crystal & theory & remark & static relative permittivity εr \\
\hline
amorphous Al59La21Ti20 oxide & ML-r2SCAN & a learned potential made the glass & 15.1 \\
non-crystalline hafnium magnesium strontium oxide (Hf₀.₅₆Mg₀.₄₁Sr₀.₀₃O₁.₅₆) & ML-r2SCAN & a learned potential made the glass & 16.1 \\
non-crystalline Nb-Al-O (cation ratio Nb:Al = 95:5) & ML-r2SCAN & a learned potential made the glass & 22.8 \\
non-crystalline Te-Sb-Hf (32 at.% Sb and 28 at.% Hf, balance Te) & ML-r2SCAN & a learned potential made the glass & 26.1 \\
non-crystalline Hf₂₀.₈Y₁₂.₆Sr₃.₇O₅₉.₇N₃.₁ & ML-r2SCAN & a learned potential made the glass & 18.7 \\
non-crystalline Hf₃₁Y₅.₉O₄₇.₃N₁₅.₈ & ML-r2SCAN & a learned potential made the glass & 21.9 \\
non-crystalline zinc lanthanum tungsten oxide (Zn₀.₄₅La₀.₂₈W₀.₂₇O₁.₆₈) & ML-r2SCAN & a learned potential made the glass & 16.8 \\
non-crystalline IGO (In:Ga = 81:19) & ML-r2SCAN & a learned potential made the glass & 15.4 \\